La2Ga3Si (R-3m); ML-r²SCAN; hyperbolic bandwidth 0.000 eV
tetragonal Sr4PuSe5 (I4/m, tetragonal); ML-r2SCAN+rVV10; hyperbolic bandwidth 0.000 eV
hexagonal Sc2BiSb (P63/mmc, hexagonal); ML-r2SCAN+rVV10; hyperbolic bandwidth 0.000 eV
tetragonal HfNi5Si (P4/mmm, tetragonal); ML-r²SCAN; hyperbolic bandwidth 0.000 eV
tetragonal Ba2Pt4SnIn3 (P-4m2, tetragonal); ML-r²SCAN; hyperbolic bandwidth 0.000 eV
Ca3Al4Fe3Pt2 (Cmmm); ML-r²SCAN; hyperbolic bandwidth 0.000 eV
monoclinic Hf5Mg13InSn5 (C2/m, monoclinic); ML-r²SCAN; hyperbolic bandwidth 0.000 eV
Sr2Ag2Sn3 (C2/m); ML-r²SCAN; hyperbolic bandwidth 0.000 eV
tetragonal TiNi5Ir2Pd10 (P4/mmm, tetragonal); ML-r²SCAN; hyperbolic bandwidth 0.000 eV
YGaGe (P-6m2); ML-r²SCAN; hyperbolic bandwidth 0.000 eV
orthorhombic FePdPt2Ga2 (Cmmm, orthorhombic); ML-r²SCAN; hyperbolic bandwidth 0.000 eV
monoclinic CaZrRhGe2 (C2/m, monoclinic); ML-r²SCAN; hyperbolic bandwidth 0.000 eV
rhombohedral VAl3C3 (R3m, rhombohedral); ML-r²SCAN; hyperbolic bandwidth 0.214 eV
monoclinic Au4Zn (C2/m, monoclinic); ML-r²SCAN; hyperbolic bandwidth 0.000 eV
tetragonal Au4ZnBi2Sn (I4/mmm, tetragonal); ML-r2SCAN+rVV10; hyperbolic bandwidth 0.000 eV
Pt6AuZn (P4/mmm); ML-r²SCAN; hyperbolic bandwidth 0.000 eV